Output of a DFT surrogate for possibly hypothetical materials:

[ML-r2SCAN+rVV10 on a learned potential's paths] monoclinic CuFeSe2 (copper iron selenide) in No. 9, Cu vacancy diffusion, ion charge: 1, path: the easiest: Em = 0.62 eV
[ML-HSE06 on a learned potential's paths] monoclinic Ra2Fe2GeO7 in No. 4, Ra vacancy diffusion, ion charge: 2, path: the easiest: Em = 1.30 eV
[ML-r2SCAN on a learned potential's paths] rhombohedral AgZnScTe3 in No. 160, Zn vacancy diffusion, ion charge: 3, path: the easiest: Em = 0.99 eV
[ML-HSE06 on a learned potential's paths] cubic CdO (cadmium oxide) in No. 216, migration of the Cd interstitial, ion charge: 2, path: the easiest: Em = 0.34 eV
[ML-r2SCAN+rVV10 on a learned potential's paths] MnZnTe2 in P-4m2, Zn migration by the interstitial mechanism, charge: 2, path: the easiest: Em = 0.42 eV
[ML-r2SCAN on a learned potential's paths] cubic Nd2Ti2O7 (neodymium dititanate) in No. 227, O vacancy diffusion, ion charge: -2, path: the easiest: Em = 0.40 eV
[ML-r2SCAN+rVV10 on a learned potential's paths] orthorhombic NaLiZnBr4 in No. 74, migration of the Li interstitial, ion charge: 1, path: the easiest: Em = 0.13 eV
[ML-r2SCAN on a learned potential's paths] orthorhombic Ba2Al2Te5 in No. 61, migration of the Al interstitial, ion charge: 1, path: the easiest: Em = 0.61 eV